Q: What does ML-r2SCAN give for orthorhombic IrCaP₂ in #62?
A: The volume-normalized absorption cross section of a small nanosphere in water (700–1350 nm) is 6.5 μm²/μm³.

Q: What does ML-r2SCAN give for CoNi2Sn4 in I4/mmm?
A: The volume-normalized absorption cross section of a small nanosphere in water (700–1350 nm) is 5.6 μm²/μm³.

Q: What does ML-r2SCAN give for LaCuPtIn in F-43m?
A: The volume-normalized absorption cross section of a small nanosphere in water (700–1350 nm) is 4.8 μm²/μm³.

Q: What does ML-r2SCAN give for rhombohedral MgTi₂In₄Zn in #166?
A: The volume-normalized absorption cross section of a small nanosphere in water (700–1350 nm) is 4.1 μm²/μm³.

Q: What does ML-r2SCAN give for orthorhombic Ga₁₃Pt₃ in #38?
A: The volume-normalized absorption cross section of a small nanosphere in water (700–1350 nm) is 2.8 μm²/μm³.

Task: estimate the ML-r2SCAN result for tetragonal Ca₃MgSi₄ in #123.
Answer: volume-normalized absorption cross section of a small nanosphere in water (700–1350 nm) 7.8 μm²/μm³

Q: What does ML-r2SCAN give for orthorhombic PdAu₃Bi₄ in #25?
A: The volume-normalized absorption cross section of a small nanosphere in water (700–1350 nm) is 3.2 μm²/μm³.

Q: What does ML-r2SCAN give for hexagonal Mg₃Ag₃GaAl₂ in #189?
A: The volume-normalized absorption cross section of a small nanosphere in water (700–1350 nm) is 3.3 μm²/μm³.